Machine-learning estimates, not calculations

| formula | case | theory | remark | +4/+2 charge-state transition energy above the VBM [eV] |
|---|---|---|---|---|
| monoclinic HfO2 | As occupying one O site with the La-on-Hf substitution as its nearest neighbour | ML-HSE06 | shallow levels aren't counted | 1.9 |